Approximate values from a learned model for real and hypothetical materials

According to ML-HSE06, a vacant tin site in tetragonal SnMgAg$_{2}$S$_{4}$ in I$\bar{4}$2m (remark: further charges may be stable) has a (1−/0) level relative to the valence band maximum of 1.29 eV. At the ML-HSE06 level, phosphorus replacing sulfur in orthorhombic PtSnGa$_{2}$CdS$_{5}$ in P2$_{1}$2$_{1}$2 (remark: further charges may be stable) shows a (1−/0) level relative to the valence band maximum of 0.34 eV. At the ML-r2SCAN with HSE06 band edges level, a vacant phosphorus site in cubic GaP in F$\bar{4}$3m (remark: further charges may be stable) shows a (1−/0) level relative to the valence band maximum of 1.34 eV. At the ML-r2SCAN with HSE06 band edges level, terbium replacing palladium in monoclinic PdY$_{4}$O$_{8}$ in C2/m (remark: further charges may be stable; 4f levels left out) shows a (1−/0) level relative to the valence band maximum of 0.71 eV. At the ML-r2SCAN+rVV10 with HSE06 band edges level, nickel replacing molybdenum in hexagonal MoS$_{2}$ in P6$_{3}$/mmc (remark: further charges may be stable) shows a (1−/0) level relative to the valence band maximum of 0.64 eV. At the ML-r2SCAN with HSE06 band edges level, mercury replacing barium in orthorhombic Zn$_{2}$BaSi$_{2}$O$_{7}$ in Cmcm (remark: further charges may be stable) shows a (1−/0) level relative to the valence band maximum of 3.98 eV. At the ML-r2SCAN+rVV10 with HSE06 band edges level, oxygen replacing bromine in orthorhombic Ta$_{4}$CsBr$_{11}$ in Pmma (remark: further charges may be stable) shows a (1−/0) level relative to the valence band maximum of 0.96 eV. According to ML-DD-RSH-CAM, magnesium replacing aluminum in monoclinic TaAlO$_{4}$ in C2/m (remark: further charges may be stable) has a (1−/0) level relative to the valence band maximum of 2.05 eV. According to ML-r2SCAN+rVV10 with HSE06 band edges, iodine replacing sulfur in tetragonal AlZnCdNaS$_{4}$ in I$\bar{4}$ (remark: further charges may be stable) has a (1−/0) level relative to the valence band maximum of 3.30 eV. At the ML-r2SCAN with HSE06 band edges level, As on Te's site in BeTe in P63mc (remark: further charges may be stable) shows a (1−/0) level relative to the valence band maximum of 0.20 eV. At the ML-r2SCAN with HSE06 band edges level, magnesium replacing gallium in monoclinic VTi$_{2}$GaO$_{8}$ in Pc (remark: further charges may be stable) shows a (1−/0) level relative to the valence band maximum of 0.62 eV. At the ML-HSE06 level, barium replacing yttrium in monoclinic YScO$_{4}$ in Cm (remark: further charges may be stable) shows a (1−/0) level relative to the valence band maximum of 0.87 eV. According to ML-HSE06, nitrogen replacing oxygen in monoclinic Y$_{2}$O$_{4}$ in C2/m (remark: further charges may be stable) has a (1−/0) level relative to the valence band maximum of 2.80 eV. At the ML-HSE06 level, Se on P's site in Ga3AlP4 in P-43m (remark: further charges may be stable) shows a (1−/0) level relative to the valence band maximum of 2.36 eV. At the ML-r2SCAN with HSE06 band edges level, silver replacing zirconium in orthorhombic ZrCa$_{2}$O$_{4}$ in Pbam (remark: further charges may be stable) shows a (1−/0) level relative to the valence band maximum of 1.59 eV. At the ML-r2SCAN with HSE06 band edges level, Mg on Y's site in YVO4 in I41/amd (remark: further charges may be stable) shows a (1−/0) level relative to the valence band maximum of 1.02 eV.